# ML estimates for possibly hypothetical materials

[an ML model of a learned potential] a-La₀.₅₆Al₀.₃₁Si₀.₁₃O₁.₅₆₅: mass density (ρ) = 4.95 g cm⁻³
[ML-r2SCAN+rVV10] Rb₂GdYO₄ (P2/m, No. 10): predicted E_gap = 3.72 eV
[ML-r2SCAN+rVV10 with HSE06 band edges] 1L WSi₂N₄ supported on Au(111) (remark: this method failed a lab check): electron injection barrier = 1.56 eV
[an ML model of the study of adsorption in HSE06 (starting from r2SCAN's structures)] (001)-oriented HfZr₂N surface (C2/m, No. 12): ΔE_ads(COOH) at the HSE06 level = -3.36 eV
[ML-DFT-HSE06] a-Ga₀.₁₉As₀.₁₂Se₀.₆₉ (remark: a learned potential made the glass): predicted gap without tail states = 1.95 eV
[ML-r2SCAN with HSE06's shift] a-Si₀.₅B₀.₃₈P₀.₁₂O₁.₈₇ (remark: a learned potential made the glass; this method failed a lab check): predicted band gap energy by the Tauc method = 8.01 eV
[ML-DFT-r2SCAN] Ba₂Ca₂Ta₂O₉ (P6₃/m, No. 176): shear modulus of elasticity = 44.7 GPa
[ML-DFT-r2SCAN] AgTcTiO₆ (C2/c, No. 15), at 300 kelvin: phonon thermal conductivity of the isotopically pure crystal = 2.09 W/(m·K)